{"compound": "Te8 Ti1 Zr3", "space_group": "#2", "system": "Te diffusion via vacancies, ion charge: -2, path: the easiest", "method": "ML-r2SCAN on a learned potential's paths", "migration energy [eV]": 1.30}
{"compound": "TiPbC2O8", "space_group": "Pbca", "method": "ML-r2SCAN+rVV10", "effective mass of a hole (m*h) [m0]": 3.6}
{"compound": "Ir2 Ni3", "space_group": "#83", "method": "ML-r²SCAN", "modulus of rigidity [GPa]": 125}
{"compound": "Zn(0001)–K-terminated KMgF3(001) (cubic perovskite structure) interface", "method": "ML-r2SCAN+rVV10", "remark": "this method failed a lab check", "interface separation energy [J/m2]": 0.28}
{"compound": "As3 Bi2 Na9 S3 Te9", "space_group": "#164", "method": "ML-r2SCAN+rVV10, quasi-harmonic to first order", "mean linear thermal expansion coefficient at room temperature from r2SCAN [×10⁻⁶ K⁻¹]": 26.5}
{"compound": "Cd3 S2 Se1(201) slab", "space_group": "#5", "method": "ML-r²SCAN", "VBM depth below vacuum [eV]": 6.15}
{"compound": "Ca2NiAlO4", "space_group": "P2/m", "method": "ML-r2SCAN+U", "electron effective mass [m0]": 1.56}
{"compound": "BiGaO3/Ba0.5Pb0.5TiO3 on SrTiO3(001)", "method": "an ML model of a dielectric-dependent hybrid with spin–orbit coupling", "remark": "this method failed a lab check", "valence band discontinuity ΔEv (positive if higher in the first layer) [eV]": -0.08}
{"compound": "diamond(111) with a VH2 overlayer", "method": "ML-r²SCAN", "specific interface energy γi [J/m2]": 2.67}
{"compound": "O10 Rb6 Te1 Ti2", "space_group": "#5", "method": "ML-HSE", "estimated band gap [eV]": 4.33}
{"compound": "monolayer InSe on CoSi2(110)", "method": "ML-r2SCAN+rVV10 with HSE06 band edges", "remark": "this method failed a lab check", "electron barrier height [eV]": 0.51}
{"compound": "Al2 Co1 Ir4 Mn1", "space_group": "#225", "method": "ML-r²SCAN", "incompressibility [GPa]": 253}
{"compound": "As2 Cd1 Ge2(10-17) slab", "space_group": "#166", "method": "ML-RPBE", "work function [eV]": 4.30}
{"compound": "Ba1 Cd1 Se4 Si1(151) slab", "space_group": "#43", "method": "ML-r2SCAN+rVV10", "VBM depth below vacuum [eV]": 5.46}
{"compound": "Be1 Ca1 P4 Si2", "space_group": "#82", "method": "ML-GW (G0W0@r2SCAN)", "estimated band gap [eV]": 1.85}
{"compound": "GaAs0.125P0.875–In0.5Ga0.5P heterointerface, coherently strained to (001)-oriented AlAs0.875Sb0.125", "method": "ML-HSE06 with spin–orbit coupling", "remark": "this method failed a lab check", "valence band discontinuity ΔEv (positive if higher in the first layer) [eV]": 0.25}